Estimated by a model fitted to DFT

Within ML-estimated r2SCAN+rVV10, P63/mmc Ru(0001) on R-3m MgCN2(01-12) (remark: this method failed a lab check: work of separation) is found to have a work of separation of 0.89 J/m². Within ML-estimated r2SCAN+rVV10, Fm-3m Rb2SnCl6(110) on R-3c RhF3(10-14) is found to have a work of separation of 1.17 J/m². Au (100) [Fm-3m] deposited on LaCu2 (0001) [P6/mmm] was studied in ML-estimated r2SCAN+rVV10, where its work of separation equals 2.84 J/m². MoO2 (101) [P4_2/mnm] deposited on YFeO3 (001) [Pnma] was studied in ML-estimated r2SCAN+rVV10 (remark: this method failed a lab check: work of separation), where its work of separation equals 1.91 J/m². Within ML-estimated r2SCAN+rVV10, FeF2 (001) [P4_2/mnm] deposited on HfO2 (11-1) [P2_1/c] is found to have a work of separation of 1.48 J/m². BeSe (110) [F-43m] deposited on Gd3NbO7 (100) [Cmcm] was studied in ML-estimated r2SCAN+rVV10, where its work of separation equals 1.59 J/m². a film of Os (0001) on β-gallia-type Ga2O3 (010) was studied in ML-estimated r2SCAN+rVV10 (remark: this method failed a lab check: a work of adhesion's change between two substrates), where its work of separation equals 2.17 J/m². Within ML-estimated r2SCAN+rVV10, CaH2 (001) [Pnma] deposited on K2PtS2 (011) [Immm] is found to have a work of separation of 0.86 J/m². LaPb3 (110) [Pm-3m] deposited on LaPd3 (100) [Pm-3m] was studied in ML-estimated r2SCAN+rVV10, where its work of separation equals 2.48 J/m². Within ML-estimated r2SCAN+rVV10, I4/mmm In(110) on P4/nmm ZrS(001) is found to have a work of separation of 0.58 J/m². a film of Ir (001) on Al-terminated Ti3AlC2 (0001) was studied in ML-estimated r2SCAN+rVV10 (remark: this method has passed no lab check, and failed one on pairs that react), where its work of separation equals 5.71 J/m². Within ML-estimated r2SCAN+rVV10, IrO2 (110) [P4_2/mnm] deposited on ZnIn2Te4 (001) [I-4] (remark: this method failed a lab check: work of separation) is found to have a work of separation of 1.38 J/m².